Machine-learning estimates, not calculations

Crystal; Method; Remark; W_sep [J m-2]
film of LiZn(111) on tetragonal PbTiO3(100); ML-r2SCAN+rVV10; this method failed a lab check: work of separation; 1.61
film of PaIr3(100) on cubic SrZrO3(110); ML-r2SCAN+rVV10; this method failed a lab check: work of separation; 1.95
film of Nb3S4(11-20) on TmIn3(100); ML-r2SCAN+rVV10; -; 1.37
film of RuP2(010) on CuInSe2(103); ML-r2SCAN+rVV10; -; 1.22
film of YCrO3(110) on RhF3(01-12); ML-r2SCAN+rVV10; -; 2.03
film of LiGa(111) on Si(110); ML-r2SCAN+rVV10; this method failed a lab check: work of separation; 1.75
film of Ir(111) on Ir3Si4(100); ML-r2SCAN+rVV10; -; 4.09
P63/mmc RhTe(10-10) on P-1 Ca2V2O7(001); ML-r2SCAN+rVV10; this method failed a lab check: work of separation; 0.31
film of Pm(0001) on LiI(111); ML-r2SCAN+rVV10; this method failed a lab check: work of separation; 0.81
film of HfN(100) on Cs(110); ML-r2SCAN+rVV10; -; 0.33
film of Mo2N(001) on LiPb(10-11); ML-r2SCAN+rVV10; -; 1.98
film of hexagonal C(0001) on HoHg(100); ML-r2SCAN+rVV10; -; 1.4
film of Au(110) on TbNiSb(100); ML-r2SCAN+rVV10; this method failed a lab check: work of separation; 2.26
film of RbBr(110) on Sr2NBr(10-14); ML-r2SCAN+rVV10; -; 0.35
Co(0001) on NiSi(111); ML-r2SCAN+rVV10; this method has passed no lab check, and failed one on pairs that react; 3.86
film of NiMnSb(100) on SrAg5(0001); ML-r2SCAN+rVV10; -; 2.28
Fm-3m ThN(111) on Fm-3m LaTe(100); ML-r2SCAN+rVV10; -; 1.35
P4/nmm BaHCl(101) on Fm-3m RbH(100); ML-r2SCAN+rVV10; -; 0.27
Pm-3n Mo3Si(100) on P63/mmc MnAs(10-10); ML-r2SCAN+rVV10; -; 2.86
P63/m Nb3Se4(10-10) on C2/m CuAl(11-2); ML-r2SCAN+rVV10; -; 1.62
film of TaP(001) on PrAlO3(01-12); ML-r2SCAN+rVV10; this method failed a lab check: work of separation; 1.9
Ce(001) on La2SiO5(−101); ML-r2SCAN+rVV10; this method failed a lab check: a work of adhesion's change between two substrates; 1.19
film of TaO2(100) on CsCuO(100); ML-r2SCAN+rVV10; this method failed a lab check: work of separation; 0.61
film of Pt2Ge(10-10) on Ti3Al(0001); ML-r2SCAN+rVV10; -; 4.59
film of Ti2AlC(0001) on Y2BiO2(001); ML-r2SCAN+rVV10; -; 3.36
film of PdAs2(111) on Cr2O3(0001); ML-r2SCAN+rVV10; this method failed a lab check: work of separation; 1.42
film of CuS2(100) on SrS(100); ML-r2SCAN+rVV10; this method failed a lab check: work of separation; 0.59
TiN(001) on Zr-terminated Zr2SnC(0001); ML-r2SCAN+rVV10; this method has passed no lab check, and failed one on pairs that react; 3.08
Fm-3m Rh2P(111) on Fm-3m ThO2(111); ML-r2SCAN+rVV10; this method failed a lab check: work of separation; 1.32
Hf(0001) on LaPO4(010); ML-r2SCAN+rVV10; this method failed a lab check: a work of adhesion's change between two substrates; 1.03
film of Ta2Se(001) on LaH2(111); ML-r2SCAN+rVV10; -; 1.15
film of NiSb2(010) on TaSi2(10-10); ML-r2SCAN+rVV10; -; 2.28